Calculated results with some random noise added

hexagonal La2O3 (space group P-3m1), Zr on La's site next to a vacancy of La by approximate HSE (remark: the host may rearrange around Zr_La–v_La(-4); Zr_La–v_La(-4) may not be converged) -> binding energy (positive if they attract) (Zr_La(-1) + v_La(-3) → Zr_La–v_La(-4)) 0.36 eV
B1 magnesium oxide, Li_Mg by approximate HSE -> transition level below conduction band (0/-1) 6.35 eV
BeO (space group P63mc), Sb migration by the interstitial mechanism, wurtzite, charge -1 by approximate r²SCAN -> migration barrier (within the (0 0 1) plane) 1.06 eV
bixbyite indium oxide, interstitial Na diffusion, q=+1 by approximate r²SCAN -> migration barrier (in all three dimensions) 0.83 eV